Machine-learning estimates for possibly hypothetical materials (not calculations).

[ML-HSE06 + SOC] Zn0.5625Cd0.4375Se/In0.6875Ga0.3125P on In0.375Ga0.625P(110) (remark: this method failed a lab check): electron barrier from the first layer into the second = 0.2 eV